Values estimated by a neural network for real and hypothetical materials (not first-principles results).

1. Si(100) with a TiNi overlayer, with segregated Ti: ML-r²SCAN with HSE06 band edges (remark: this method failed a lab check) electron barrier 0.4 eV
2. CdSe(10-10) with a ZrCr2 overlayer: ML-r²SCAN with HSE06 band edges (remark: this method failed a lab check) electron barrier -0.2 eV
3. ZnTe(110) with an Y2Au overlayer: ML-r²SCAN with HSE06 band edges (remark: this method failed a lab check) electron barrier 0.6 eV
4. Si(100) with a Mo2N overlayer: ML-r²SCAN with HSE06 band edges (remark: this method failed a lab check) electron barrier 0.6 eV
5. 4H-SiC(000-1) with a Ni2In overlayer: ML-r²SCAN with HSE06 band edges (remark: this method failed a lab check) electron barrier 1.4 eV
6. 4H-SiC(000-1) with a Cr3Si overlayer: ML-r²SCAN with HSE06 band edges (remark: this method failed a lab check) electron barrier 1.3 eV
7. β-Ga2O3(010) with a V5Si3 overlayer: ML-r²SCAN with HSE06 band edges (remark: this method failed a lab check) electron barrier 0.4 eV
8. CdSe(10-10) with a LaNi3 overlayer: ML-r²SCAN with HSE06 band edges (remark: this method failed a lab check) electron barrier -0.5 eV
9. 3C-SiC(110) with an AuGa2 overlayer: ML-r²SCAN with HSE06 band edges (remark: this method failed a lab check) electron barrier 0.7 eV
10. V2C on AlGaN2(000-1): ML-r²SCAN with HSE06 band edges (remark: this method failed a lab check) electron barrier 1.5 eV
11. Si(100) with a RhAs overlayer, with segregated Hf: ML-r²SCAN with HSE06 band edges (remark: this method failed a lab check) electron barrier 0.5 eV
12. AlGaAs2(110) with a TiB overlayer: ML-r²SCAN with HSE06 band edges (remark: this method failed a lab check) electron barrier 0.7 eV
13. Cd2SeTe(001) with a ScGa2 overlayer: ML-r²SCAN with HSE06 band edges (remark: this method failed a lab check) electron barrier -0.1 eV
14. Cu on AlGaN2(0001): ML-r²SCAN with HSE06 band edges (remark: this method failed a lab check) electron barrier 2.0 eV
15. H-terminated diamond(111) with a Ti4P3 overlayer: ML-r²SCAN with HSE06 band edges (remark: this method failed a lab check) electron barrier 4.8 eV
16. 3C-SiC(110) with a TaV2 overlayer: ML-r²SCAN with HSE06 band edges (remark: this method failed a lab check) electron barrier 0.4 eV
17. Si(111) with a Pt2Ge overlayer: ML-r²SCAN with HSE06 band edges (remark: this method failed a lab check) electron barrier 0.7 eV
18. CdSe(10-10) with a WIr3 overlayer: ML-r²SCAN with HSE06 band edges (remark: this method failed a lab check) electron barrier -0.1 eV
19. VN on AlSb(110): ML-r²SCAN with HSE06 band edges (remark: this method failed a lab check) electron barrier 1.2 eV
20. GaN(000-1) with a MgAg overlayer: ML-r²SCAN with HSE06 band edges (remark: this method failed a lab check) electron barrier 0.8 eV
21. AlN(0001) with a VPt3 overlayer: ML-r²SCAN with HSE06 band edges (remark: this method failed a lab check) electron barrier 3.4 eV
22. MgAg on AlGaN2(0001): ML-r²SCAN with HSE06 band edges (remark: this method failed a lab check) electron barrier 1.8 eV
23. GaN(000-1) with a Sc2Pt overlayer: ML-r²SCAN with HSE06 band edges (remark: this method failed a lab check) electron barrier 0.5 eV
24. CuSe2 on SiGe(001): ML-r²SCAN with HSE06 band edges (remark: this method failed a lab check) electron barrier 0.5 eV
25. 3C-SiC(110) with a Nb3Ga2 overlayer: ML-r²SCAN with HSE06 band edges (remark: this method failed a lab check) electron barrier 0.5 eV
26. SiGe(100) with a HfGa3 overlayer: ML-r²SCAN with HSE06 band edges (remark: this method failed a lab check) electron barrier 0.5 eV
27. Si(110) with a ZrB12 overlayer, with segregated H: ML-r²SCAN with HSE06 band edges (remark: this method failed a lab check) electron barrier 0.4 eV
28. RhPb on O-terminated diamond(001): ML-r²SCAN with HSE06 band edges (remark: this method failed a lab check) electron barrier 3.0 eV
29. MgIn on GaSb(110): ML-r²SCAN with HSE06 band edges (remark: this method failed a lab check) electron barrier 0.4 eV
30. AlP(110) with a La3In overlayer: ML-r²SCAN with HSE06 band edges (remark: this method failed a lab check) electron barrier 0.5 eV
31. Si(100) with a CrSi overlayer, with segregated Pt: ML-r²SCAN with HSE06 band edges (remark: this method failed a lab check) electron barrier 0.7 eV
32. AlGaN2(0001) with an YCu2 overlayer: ML-r²SCAN with HSE06 band edges (remark: this method failed a lab check) electron barrier 1.4 eV